Output of a DFT surrogate for materials that may not exist.

1. Ga3InY2O9(11-20) surface (space group P63cm, No. 185): ML-r²SCAN+rVV10 ionization potential 6.31 eV
2. amorphous AsTeS (atomic ratio As:Te:S = 30:18:52): an ML model of a learned potential density 3.57 g/cm³
3. RhMg3La4(11-20) surface (space group R-3m, No. 166): ML-r²SCAN+rVV10 work function 3.16 eV
4. Fm-3m RbI(100) on F-43m ZnS(100): ML-r²SCAN+rVV10 with HSE06 band edges valence offset (film less substrate) -0.67 eV
5. amorphous Hf–Mg–O–N (22.3 at.% Hf, 19 at.% Mg, 49.4 at.% O and 9.4 at.% N): ML-r²SCAN with HSE06's shift (remark: a learned potential made the glass; this method failed a lab check) estimated Tauc gap 4.26 eV
6. URbO3Cl (space group P21/m, No. 11): ML-DFT (r2SCAN) electron effective mass 22.5 m_e
7. amorphous SiO2/HfO2 stack with an oxide layer whose cations are 75% titanium and 25% thallium: ML-DFT (r2SCAN) (remark: a learned potential made the glass; this method failed a lab check; the HfO2 is largely crystalline) threshold shift -0.349 V
8. Y0.5Bi0.5Sc0.5In0.5O3/Sr0.5Pb0.5HfO3 on AgTaO3(001): an ML model of a dielectric-dependent hybrid + SOC (remark: this method failed a lab check) electron barrier from the first layer into the second -0.41 eV
9. FeNiB glass (atomic ratio Fe:Ni:B = 50:35:15): ML-DFT (r2SCAN) (remark: a learned potential made the glass) formation energy 0.01 eV/atom
10. Hf2RbS4(001) surface (space group P21/m, No. 11): ML-DFT (r2SCAN) work function 1.34 eV
11. interface of AgTaO3 with La0.5Y0.5ScO3 on SrSnO3(001): an ML model of a dielectric-dependent hybrid + SOC (remark: this method failed a lab check) hole barrier from the first layer into the second 0.67 eV
12. VPt5Zr(111) surface (space group P4/mmm, No. 123): ML-DFT (PBEsol) work function 4.84 eV
13. ScPt3 on an AlN(10-10) substrate: ML-DFT (r2SCAN) interface energy 1.88 J/m²
14. amorphous Hf25.3Ti5Zr3O66.7: ML-r²SCAN+rVV10 (remark: a learned potential made the glass) formation energy -3.67 eV/atom
15. AlTaPd2(111) surface (space group Fm-3m, No. 225): ML-DFT (r2SCAN) surface energy 1.75 J/m2
16. Ni6CoCr(111) surface (space group Amm2, No. 38): ML-DFT (r2SCAN) surface energy 2.36 J/m2